Approximate values from a learned model for real and hypothetical materials (not calculations):

Compound; Functional; Remark; Result
junction between BaTiO3 and CaZrxTi1−xO3 (x = 0.75) grown on LaScO3(001); an ML model of a dielectric-dependent hybrid with spin–orbit coupling; this method failed a lab check; valence band offset (BaTiO3 relative to CaZr0.75Ti0.25O3) 0.67 eV
junction between BaxSr1−xTiO3 (x = 0.5) and BaxPb1−xTiO3 (x = 0.5) grown on SrSnO3(001); an ML model of a dielectric-dependent hybrid with spin–orbit coupling; this method failed a lab check; valence band offset (Ba0.5Sr0.5TiO3 relative to Ba0.5Pb0.5TiO3) -0.47 eV
junction between β-(AlxGa1−x)2O3 (x = 0.375) and β-Al0.25In0.25Ga1.5O3 grown on β-Al0.75Ga1.25O3(001); an ML model of a dielectric-dependent hybrid with spin–orbit coupling; this method failed a lab check; valence band offset (β-Al0.75Ga1.25O3 relative to β-Al0.25In0.25Ga1.5O3) -0.12 eV
junction between β-AlxIn1−xGaO3 (x = 0.5) and β-Ga2O3 grown on β-AlIn0.5Ga0.5O3(010); an ML model of a dielectric-dependent hybrid with spin–orbit coupling; this method failed a lab check; valence band offset (β-Al0.5In0.5GaO3 relative to β-Ga2O3) 0.17 eV
junction between BaxSr1−xZrO3 (x = 0.5) and PbZrO3 grown on NdGaO3(001); an ML model of a dielectric-dependent hybrid with spin–orbit coupling; this method failed a lab check; valence band offset (Ba0.5Sr0.5ZrO3 relative to PbZrO3) -1.26 eV
junction between β-Al0.75In0.5Ga0.75O3 and β-AlInxGa1−xO3 (x = 0.5) grown on β-Al0.25Ga1.75O3(010); an ML model of a dielectric-dependent hybrid with spin–orbit coupling; this method failed a lab check; valence band offset (β-Al0.75In0.5Ga0.75O3 relative to β-AlIn0.5Ga0.5O3) 0.09 eV
junction between PbZrO3 and BaSnxTi1−xO3 (x = 0.25) grown on BaZr0.75Sn0.25O3(001); an ML model of a dielectric-dependent hybrid with spin–orbit coupling; this method failed a lab check; valence band offset (PbZrO3 relative to BaSn0.25Ti0.75O3) 0.56 eV
junction between KTaxNb1−xO3 (x = 0.75) and LaxY1−xInO3 (x = 0.5) grown on NdScO3(001); an ML model of a dielectric-dependent hybrid with spin–orbit coupling; this method failed a lab check; valence band offset (KTa0.75Nb0.25O3 relative to La0.5Y0.5InO3) -0.08 eV
LaGa0.5Lu0.5O3/SrZr0.75Sn0.25O3 on LaInO3(001); an ML model of a dielectric-dependent hybrid with spin–orbit coupling; this method failed a lab check; valence band offset (LaGa0.5Lu0.5O3 relative to SrZr0.75Sn0.25O3) 0.79 eV
junction between SrHfO3 and BaxPb1−xSnO3 (x = 0.5) grown on LaScO3(001); an ML model of a dielectric-dependent hybrid with spin–orbit coupling; this method failed a lab check; valence band offset (SrHfO3 relative to Ba0.5Pb0.5SnO3) -0.47 eV
PbHf0.75Sn0.25O3/PbHfO3 on La0.5Bi0.5In0.5Y0.5O3(001); an ML model of a dielectric-dependent hybrid with spin–orbit coupling; this method failed a lab check; valence band offset (PbHf0.75Sn0.25O3 relative to PbHfO3) -0.11 eV
junction between β-Ga2O3 and β-AlxIn1−xGaO3 (x = 0.5) grown on β-Al0.75Ga1.25O3(−201); an ML model of a dielectric-dependent hybrid with spin–orbit coupling; this method failed a lab check; valence band offset (β-Ga2O3 relative to β-Al0.5In0.5GaO3) -0.46 eV
junction between KNbO3 and BaSnO3 grown on KSbO3(001); an ML model of a dielectric-dependent hybrid with spin–orbit coupling; this method failed a lab check; valence band offset (KNbO3 relative to BaSnO3) 0.53 eV
junction between β-(AlxGa1−x)2O3 (x = 0.625) and β-AlxIn1−xGaO3 (x = 0.5) grown on β-AlIn0.5Ga0.5O3(010); an ML model of a dielectric-dependent hybrid with spin–orbit coupling; this method failed a lab check; valence band offset (β-Al1.25Ga0.75O3 relative to β-Al0.5In0.5GaO3) -0.25 eV
junction between PbZrO3 and BaxSr1−xTiO3 (x = 0.5) grown on LaInO3(001); an ML model of a dielectric-dependent hybrid with spin–orbit coupling; this method failed a lab check; valence band offset (PbZrO3 relative to Ba0.5Sr0.5TiO3) 0.39 eV
junction between SrTiO3 and Ba0.5Ca0.5Sn0.75Ti0.25O3 grown on Sr0.5Pb0.5SnO3(001); an ML model of a dielectric-dependent hybrid with spin–orbit coupling; this method failed a lab check; valence band offset (SrTiO3 relative to Ba0.5Ca0.5Sn0.75Ti0.25O3) 0.81 eV
junction between Sr0.5Pb0.5Sn0.5Ti0.5O3 and CaHfO3 grown on KNbO3(001); an ML model of a dielectric-dependent hybrid with spin–orbit coupling; this method failed a lab check; valence band offset (Sr0.5Pb0.5Sn0.5Ti0.5O3 relative to CaHfO3) 1.09 eV
junction between KTaO3 and Ba0.5Sr0.5Ti0.25Ge0.75O3 grown on KTaO3(001); an ML model of a dielectric-dependent hybrid with spin–orbit coupling; this method failed a lab check; valence band offset (KTaO3 relative to Ba0.5Sr0.5Ti0.25Ge0.75O3) -0.42 eV
LaSc0.25In0.75O3/BaSn0.5Ge0.5O3 on LaScO3(001); an ML model of a dielectric-dependent hybrid with spin–orbit coupling; this method failed a lab check; valence band offset (LaSc0.25In0.75O3 relative to BaSn0.5Ge0.5O3) 0.25 eV
junction between β-Ga2O3 and β-Al0.75In0.5Ga0.75O3 grown on β-Al0.75Ga1.25O3(010); an ML model of a dielectric-dependent hybrid with spin–orbit coupling; this method failed a lab check; valence band offset (β-Ga2O3 relative to β-Al0.75In0.5Ga0.75O3) -0.11 eV
SrHf0.5Ti0.5O3/LaScO3 on Ca0.5Pb0.5Zr0.5Ge0.5O3(001); an ML model of a dielectric-dependent hybrid with spin–orbit coupling; this method failed a lab check; valence band offset (SrHf0.5Ti0.5O3 relative to LaScO3) -0.21 eV
junction between BiScO3 and BiAlxSc1−xO3 (x = 0.25) grown on KTaO3(001); an ML model of a dielectric-dependent hybrid with spin–orbit coupling; this method failed a lab check; valence band offset (BiScO3 relative to BiAl0.25Sc0.75O3) -0.02 eV
CaSnO3/Ba0.5Pb0.5Zr0.75Hf0.25O3 on SrTiO3(001); an ML model of a dielectric-dependent hybrid with spin–orbit coupling; this method failed a lab check; valence band offset (CaSnO3 relative to Ba0.5Pb0.5Zr0.75Hf0.25O3) -1.41 eV
CaSnO3/PbZrO3 on KTaO3(001); an ML model of a dielectric-dependent hybrid with spin–orbit coupling; this method failed a lab check; valence band offset (CaSnO3 relative to PbZrO3) -1.55 eV